Approximate values: calculated results with some random noise added.

For the transition level above valence band (+2/+1) of La on Al's site next to Y on Al's site in α-Al2O3 (R-3c), approximate PBE0 yields 0.5 eV.
Modelling Al-site Si in aluminum nitride (AlN) with approximate r2SCAN, one finds that the transition level above valence band (+1/-1) is 4.58 eV.
In approximate HSE06, the transition level above valence band (-1/-2) associated with an O-site vacancy in hafnia (HfO$_{2}$) (Pca2$_{1}$) is about 5.40 eV.
The approximate r2SCAN transition level above valence band (+3/0) for the Mg-Ga pair (Mg$_{\mathrm{Ga}}$–Ga$_{\mathrm{As}}$) in gallium arsenide (GaAs) is -0.40 eV.
In the approximate HSE06 description of the Si-Be pair (Si$_{\mathrm{As}}$–Be$_{\mathrm{B}}$) in zinc-blende boron arsenide, the transition level above valence band (-1/-2) is about 1.0 eV.
For reference, the approximate r2SCAN transition level above valence band (0/-1) for the B–vacancy pair (V$_{\mathrm{C}}$–B$_{\mathrm{C}}$) in cubic diamond (carbon) is 1.95 eV.
With approximate r2SCAN, the transition level above valence band (+3/0) for the Mg-As pair (Mg$_{\mathrm{Ga}}$–As$_{\mathrm{N}}$) in gallium nitride (GaN) (remark: As_N–Mg_Ga(+3) has rearranged away from the named sites; As_N–Mg_Ga can rearrange into a lower defect) is about 0.1 eV.
Density functional theory with approximate HSE06 puts the transition level above valence band (-1/-2) for the C-B pair (C$_{\mathrm{N}}$–B$_{\mathrm{N}}$) in hexagonal boron nitride at 4.28 eV.
Based on approximate PBE0, the transition level above valence band (+2/+1) for the N-Hf pair (N$_{\mathrm{O}}$–Hf$_{\mathrm{Ga}}$) in β-gallium(III) oxide is estimated at about 1.8 eV.
Note that the approximate HSE06 transition level above valence band (-2/-4) for the H-vacancy pair (H$_{\mathrm{i}}$–V$_{\mathrm{Y}}$) in bixbyite yttria is 4.74 eV.
Method: approximate PBE0; property: transition level above valence band (0/-1); structure: the Si-F pair (Si$_{\mathrm{Hf}}$–F$_{\mathrm{O}}$) in hafnium silicate (HfSiO$_{4}$) (I4$_{1}$/amd); value: about 5.3 eV.
Our approximate HSE06 estimate of the transition level above valence band (+2/-1) for the Si-N pair (Si$_{\mathrm{Zr}}$–N$_{\mathrm{O}}$) in monoclinic zirconium dioxide (P2$_{1}$/c) is about 2.60 eV.
For reference, the approximate PBE0 transition level above valence band (+1/0) for the vacancy-Y pair (V$_{\mathrm{Ca}}$–Y$_{\mathrm{Ca}}$) in calcium fluoride (CaF$_{2}$) (Fm-3m) (remark: the host may rearrange around Y_Ca–v_Ca(+1)) is about 1.1 eV.
Here the transition level above valence band (-1/-2) for the Ge-C pair (Ge$_{\mathrm{Si}}$–C$_{\mathrm{O}}$) in low quartz (silica) (remark: C_O–Ge_Si can rearrange into a lower defect) is given by approximate PBE0 as 6.2 eV.
